{"formula": "Sm3InC", "sg": "Pm-3m", "xc": "ML-DFT-r2SCAN", "resistivity times mean free path [×10⁻¹⁶ Ω m²]": 103}
{"formula": "Ca3GeAs", "sg": "No. 221", "xc": "ML-DFT-r2SCAN", "resistivity times mean free path [×10⁻¹⁶ Ω m²]": 25}
{"formula": "V4Si2N", "sg": "No. 55", "xc": "ML-DFT-r2SCAN", "resistivity times mean free path [×10⁻¹⁶ Ω m²]": 17}
{"formula": "Y5NO4", "sg": "No. 71", "xc": "ML-DFT-r2SCAN", "resistivity times mean free path [×10⁻¹⁶ Ω m²]": 11}
{"formula": "PdNbTe4", "sg": "No. 31", "xc": "ML-r2SCAN+rVV10", "resistivity times mean free path [×10⁻¹⁶ Ω m²]": 33}
{"formula": "CaZr2TiAg2", "sg": "No. 99", "xc": "ML-DFT-r2SCAN", "resistivity times mean free path [×10⁻¹⁶ Ω m²]": 19}
{"formula": "In2IrZn4Mg3", "sg": "No. 115", "xc": "ML-DFT-r2SCAN", "resistivity times mean free path [×10⁻¹⁶ Ω m²]": 13}
{"formula": "Ga6Al5", "sg": "No. 8", "xc": "ML-DFT-r2SCAN", "resistivity times mean free path [×10⁻¹⁶ Ω m²]": 9}